Provenance: each value below was estimated by a machine-learned model emulating the named method, and none was calculated or measured. Some random noise has been added.

The relaxed film-substrate work of separation obtained with ML-estimated DFT-r2SCAN for Au(001) in contact with ReB2(10-10) across an interface containing a sheet density of 3.1e14 S atoms per cm² (remark: not checked against measurements) is about 1.5 J/m².
For the TiN(001)/ThO2(111) interface after the addition of an amount of S equivalent to 1/4 ML (remark: not checked against measurements), we find the ML-estimated DFT-r2SCAN work of adhesion (energy per area to part the interface into relaxed surfaces, leaving the impurity where the energy is lower) to be 0.1 J/m².
ML-estimated DFT-r2SCAN interfacial work of separation (both surfaces relaxed, impurity retained by the one that binds it more strongly) for Sn(100)/SnO(001) with P at 13.9 atoms per nm² between film and substrate (remark: not checked against measurements): about 0.0 J/m².
With the ML-estimated r²SCAN+rVV10 functional, the work of separation (relaxed, with the impurity staying on whichever surface gives the lower energy) for the Tl(0001)/OsB2(110) stack with 1.3e15 S atoms per square centimetre between the layers (remark: this method has passed no lab check, and failed one on pairs that react) works out to 1.1 J/m².
